Ba$_{3}$Sr$_{12}$AcInO$_{18}$ (P6$_{3}$cm), Ac vacancy (V$_{\mathrm{Ac}}$) diffusion, ion charge: 3, path: the easiest / ML-HSE06 on a learned potential's paths / diffusion energy barrier 2.35 eV
NaFe$_{3}$Al$_{6}$C$_{6}$O$_{21}$(BO$_{3}$)$_{3}$F (R3m), migration of the F interstitial, ion charge: -1, path: the easiest / ML-r²SCAN+U on a learned potential's paths / diffusion energy barrier 1.17 eV
Sr$_{2}$Ga$_{3}$Ti (Fmmm), migration of the Ga interstitial, path: the easiest / ML-r²SCAN on a learned potential's paths / diffusion energy barrier 0.54 eV
vanadium diarsenide (VAs$_{2}$) (P6/mmm), migration of the As interstitial, path: the easiest / ML-r²SCAN on a learned potential's paths / diffusion energy barrier 0.22 eV
SrBr2 (P42/mnm), Br migration by the vacancy mechanism, charge: -1, path: the easiest / ML-HSE06 on a learned potential's paths / diffusion energy barrier 0.36 eV
Zn2GeS3 (Imm2), Zn migration by the interstitial mechanism, path: the easiest / ML-r²SCAN on a learned potential's paths / diffusion energy barrier 0.45 eV
BaGeAs2 (I-42d), Ba migration by the interstitial mechanism, charge: 2, path: the easiest / ML-r²SCAN on a learned potential's paths / diffusion energy barrier 0.41 eV
Al$_{3}$BC (Pnma), B vacancy (V$_{\mathrm{B}}$) diffusion, ion charge: 2, path: the easiest / ML-HSE06 on a learned potential's paths / diffusion energy barrier 2.76 eV
In$_{2}$AsP (P$\bar{4}$m2), In vacancy (V$_{\mathrm{In}}$) diffusion, ion charge: 3, path: the easiest / ML-r²SCAN on a learned potential's paths / diffusion energy barrier 1.55 eV
Ti$_{5}$VBe$_{2}$B$_{10}$ (Amm2), migration of the Be interstitial, path: the easiest / ML-r²SCAN on a learned potential's paths / diffusion energy barrier 0.51 eV
CdMg$_{3}$Te$_{4}$ (P$\bar{4}$3m), Mg vacancy (V$_{\mathrm{Mg}}$) diffusion, ion charge: 2, path: the easiest / ML-r²SCAN+rVV10 on a learned potential's paths / diffusion energy barrier 0.81 eV
LiMnLaF$_{6}$ (P321), migration of the Li interstitial, ion charge: 1, path: the easiest / ML-r²SCAN+U on a learned potential's paths / diffusion energy barrier 0.38 eV
As4Se3 (R-3m), Se migration by the vacancy mechanism, path: the easiest / ML-r²SCAN on a learned potential's paths / diffusion energy barrier 1.00 eV
CdBeS$_{2}$ (Pmc2$_{1}$), migration of the S interstitial, path: the easiest / ML-HSE06 on a learned potential's paths / diffusion energy barrier 0.57 eV
rock salt magnesia, O vacancy (V$_{\mathrm{O}}$) diffusion, ion charge: -2, path: the easiest / ML-r²SCAN on a learned potential's paths / diffusion energy barrier 2.41 eV
Ba2TiO4 (I4/mmm), O migration by the vacancy mechanism, charge: -2, path: the easiest / ML-r²SCAN on a learned potential's paths / diffusion energy barrier 0.66 eV
calcium orthovanadate (Ca$_{3}$V$_{2}$O$_{8}$) (P1), Ca vacancy (Vac$_{\mathrm{Ca}}$) diffusion, ion charge: 2, path: the easiest / ML-HSE06 on a learned potential's paths / diffusion energy barrier 1.07 eV
strontium zirconium oxide (SrZrO$_{3}$) (Pm$\bar{3}$m), O vacancy (V$_{\mathrm{O}}$) diffusion, ion charge: -2, path: the easiest / ML-HSE06 on a learned potential's paths / diffusion energy barrier 0.46 eV
CaTa$_{2}$Ag$_{16}$GeS$_{16}$ (I$\bar{4}$2m), Ag vacancy (V$_{\mathrm{Ag}}$) diffusion, ion charge: 1, path: the easiest / ML-HSE06 on a learned potential's paths / diffusion energy barrier 0.26 eV
V$_{3}$Ag (Pm$\bar{3}$n), vanadium vacancy (Vac$_{\mathrm{V}}$) diffusion, path: the easiest / ML-r²SCAN on a learned potential's paths / diffusion energy barrier 0.72 eV
fcc elemental silver, migration of the Ag interstitial, path: the easiest / ML-r²SCAN on a learned potential's paths / diffusion energy barrier 0.04 eV
Zr3Ta2N6 (P-3m1), Ta migration by the vacancy mechanism, path: the easiest / ML-r²SCAN on a learned potential's paths / diffusion energy barrier 3.06 eV
Mo$_{3}$C$_{2}$ (R$\bar{3}$m), C vacancy (V$_{\mathrm{C}}$) diffusion, path: the easiest / ML-r²SCAN on a learned potential's paths / diffusion energy barrier 2.01 eV
Sr$_{3}$Mg$_{2}$Zn (P6$_{3}$/mmc), Sr vacancy (V$_{\mathrm{Sr}}$) diffusion, path: the easiest / ML-r²SCAN on a learned potential's paths / diffusion energy barrier 0.41 eV